Properties predicted by machine learning for materials that may not exist:

LaSbO3 (R-3) / ML-DFT-r2SCAN / estimated minimum direct band gap 3.8 eV